Estimates for ideal, clean interfaces

I4/mmm TiAl3(001) on Pm-3m SrHg(100) by ML-r2SCAN+rVV10 => ideal work of separation 2.34 J m-2